Surrogate-model predictions

surrogate r2SCAN+rVV10 predicts that P4/nmm LaSF(001) on P63mc CdBr2(0001) [4H polytype] has a W_sep of 0.21 J/m2.